| Crystal | Space group | Method | Predicted band gap [eV] |
|---|---|---|---|
| BaPdNpTe3 | P21/m | ML-r2SCAN | 0.00 |